Surrogate-model predictions

ML-r2SCAN+rVV10 gives rhombohedral PdCoO2 (0001) on a hexagonal MgTe (11-20) substrate (remark: this method failed a lab check: work of separation) a work per unit area to separate the interface into two free surfaces of 2.1 J/m2.
ML-r2SCAN+rVV10 gives cubic Ni3Ge (110) on a cubic Ge (110) substrate (remark: this method failed a lab check: work of separation) a work per unit area to separate the interface into two free surfaces of 3.66 J/m2.
ML-r2SCAN+rVV10 gives tetragonal TiGa3 (112) on a tetragonal YSi2 (001) substrate a work per unit area to separate the interface into two free surfaces of 2.06 J/m2.
ML-r2SCAN+rVV10 gives fcc Al (100) on an orthorhombic Ru2Si (001) substrate a work per unit area to separate the interface into two free surfaces of 3.59 J/m2.